## 3C-SiC(100) with a V3Si overlayer
ML-r2SCAN results
interface energy per unit area: 2.16 J m⁻²

## AlGaN2(0001) with a Ti3Pd5 overlayer
ML-r2SCAN results
interface energy per unit area: 0.80 J m⁻²

## SiGe(100) with a CuAl overlayer
ML-r2SCAN results
interface energy per unit area: 1.13 J m⁻²

## 3C-SiC(100) with a Sc overlayer
ML-r2SCAN results
interface energy per unit area: 0.21 J m⁻²

## SiGe(100) with a Zr5Si3 overlayer
ML-r2SCAN results
interface energy per unit area: 0.78 J m⁻²

## AlN(0001) with a Mo3Si overlayer
ML-r2SCAN results
interface energy per unit area: 2.63 J m⁻²

## ScNi2 on InGaP2(001)
ML-r2SCAN results
interface energy per unit area: -0.41 J m⁻²

## ScNi2 on GaAs(001)
ML-r2SCAN results
interface energy per unit area: 0.14 J m⁻²

## BeTe(001) with a V5Si3 overlayer
ML-r2SCAN results
interface energy per unit area: 1.85 J m⁻²

## AlGaAs2(110) with a TaIr overlayer
ML-r2SCAN results
interface energy per unit area: 1.15 J m⁻²

## InGaAs2(001) with a Pt2Te3 overlayer
ML-r2SCAN results
interface energy per unit area: 0.62 J m⁻²

## β-Ga2O3(010) with a CuAl overlayer
ML-r2SCAN results
interface energy per unit area: -1.12 J m⁻²

## AlP(001) with an α-FeSi2 overlayer
ML-r2SCAN results
interface energy per unit area: 1.71 J m⁻²

## ScB2 on diamond(110)
ML-r2SCAN results
interface energy per unit area: 4.11 J m⁻²

## V3Rh on Si(001), with segregated Al
ML-r2SCAN results
interface energy per unit area: 0.49 J m⁻²

## GaAs(110) with a TaC overlayer
ML-r2SCAN results
interface energy per unit area: 1.22 J m⁻²

## c-BN(001) with a La5Si3 overlayer
ML-r2SCAN results
interface energy per unit area: 2.95 J m⁻²

## AlGaN2(0001) with an AuPb2 overlayer
ML-r2SCAN results
interface energy per unit area: 1.46 J m⁻²

## GaP(100) with a TaSn2 overlayer
ML-r2SCAN results
interface energy per unit area: 0.94 J m⁻²

## ScPd on GaAs(110)
ML-r2SCAN results
interface energy per unit area: 0.03 J m⁻²

## Ge(100) with a MoIr3 overlayer
ML-r2SCAN results
interface energy per unit area: 1.01 J m⁻²

## Zr2Cu on BeTe(001)
ML-r2SCAN results
interface energy per unit area: 0.04 J m⁻²

## GaAs(110) with a ScAs overlayer
ML-r2SCAN results
interface energy per unit area: 0.83 J m⁻²

## AlN(0001) with a Sc3Si5 overlayer
ML-r2SCAN results
interface energy per unit area: 1.38 J m⁻²